Estimates, from a fitted model

# ML-estimated highest zone-center phonon frequency [cm^-1]; ML-estimated formation enthalpy [eV/atom]; ML-estimated Debye temperature [kelvin]; ML-estimated volume per atom [Å³]
tetragonal ScYP (No. 139) is 324, -1.3, 399, 22
Li2Ag2PtI8 is 252, -0.60, 122, 32
NiH2 (nickel dihydride) is 1176, 0.01, 589, 5.8
AgSn2BiSe4 is 172, -0.35, 163, 26
Zn2O is 467, -1.0, 291, 14.0
CsAgI2 is 120, -1.1, 98.9, 41
NiSe0.1S0.9 is 359, -0.50, 383, 14.2
Mg0.87Fe0.13S is 355, -1.6, 477, 18.1
YNb3O9 is 910, -3.1, 501, 12.3
CrAg0.9Cu0.1P2S6 is 643, -0.46, 240, 20
GdMnPS is 359, -1.5, 270, 20
CaEu2H6 is 1298, -0.68, 356, 13.3
SrIr0.09Pt0.91O3 is 660, -1.8, 323, 12.5
Cd2O is 344, -0.73, 205, 17.2
ZrGa6Fe3MnSe15 is 314, -0.76, 227, 24
SnFeTe2 is 195, -0.20, 174, 27